Estimates, from a fitted model

For each compound: ML-estimated thermal conductivity [W/mK]; ML-estimated highest optical phonon frequency [cm^-1]; ML-estimated bulk modulus [GPa]
LiAl0.4Ga0.6O2 = 9.1 790 90
W3As2O11 = 2.81 1000 51
Ca4GdBi3O10 = 1.26 660 73
BrLiO3 = 1.43 820 30
LiAsO2 = 3.17 820 34
Sm3Au5O12 = 3.61 640 140
Ca0.83Sr0.17F2 = 4.39 380 80
TiNi0.3Pd0.7Mg = 13.5 320 100
MnFS3 = 2.08 560 32
Ce0.5La0.5B6.2 = 47.6 1200 180
KAg5Te3 = 0.210 170 36
Na2YLuF8 = 3.42 450 76
Ho2Mg2O5 = 3.35 670 150
TiSbPd = 3.09 240 110
InAs0.26P0.74 = 17.7 320 65
tetragonal CaFPbBiS3 (P4/nmm) = 0.95 330 50
K2VSiO2F7 = 1.17 1100 27
V2GeO5 = 5.8 840 160
tetragonal Os3NiAs4 (I-42m) = 6.1 320 190
Rb4Hg4Te2O11 = 1.03 720 45
Sn0.84Co0.16O2 = 15.3 800 210
TaAgS2 = 8.4 400 100
Ca2Mg3F10 = 5.6 510 80
Rb2Ce3In2 = 0.69 160 19
BeCd4O5 = 4.94 660 140
SrAg2SnTe4 = 0.471 180 30
In0.97Ga0.03N = 49.7 600 130
SrLi0.95Na0.05As = 2.44 370 43
Zr0.4Ti0.6CoSb = 13.0 270 130
NaTl2I3 (R-3) = 0.295 120 15
Ca5In2Bi6 = 10.2 180 38
CuCr0.92Te0.08O2 = 3.83 720 150